Estimates for ideal, clean interfaces

crystal, theory, remark, work of separation [J/m²]
I4/mcm Ta2Si(112) on P63/mmc Ti2AlN(0001), surrogate r2SCAN+rVV10, -, 4.7
BeTe(100)/OsP2(101) junction, surrogate r2SCAN+rVV10, -, 1.7
Fm-3m HfC(100) on P6322 Ni3N(0001), surrogate r2SCAN+rVV10, -, 3.5
ZrOS(100)/Sr2Ge(001) junction, surrogate r2SCAN+rVV10, -, 1.7
CoPt(001)/Ti6Ge5(010) junction, surrogate r2SCAN+rVV10, -, 4.6
Cu(100)/PtCoO2(11-20) junction, surrogate r2SCAN+rVV10, -, 2.3
Fm-3m Th(111) on Pnnm Pd2B(010), surrogate r2SCAN+rVV10, -, 3.3
bcc W(100)/CdTe(110) junction, surrogate r2SCAN+rVV10, this method failed a lab check: work of separation, 2.2